Surrogate-model predictions

When Fm-3m MgS(100) on Pnma K2SO4(001) is calculated with ML-r²SCAN+rVV10, the work per unit area to separate the interface into two free surfaces is 0.4 J m⁻². We ran ML-r²SCAN+rVV10 on P6322 Ni3N(0001) on Cmcm ZrTe5(010) and found that its work per unit area to separate the interface into two free surfaces is 1.5 J m⁻². When a SrSn (001) (Cmcm)/RuAl2 (111) (Fddd) stack is calculated with ML-r²SCAN+rVV10 (remark: this method failed a lab check: work of separation), the work per unit area to separate the interface into two free surfaces is 1.6 J m⁻². When Fdd2 PtF4(010) on Fm-3m Li2Te(111) is calculated with ML-r²SCAN+rVV10, the work per unit area to separate the interface into two free surfaces is 1.6 J m⁻².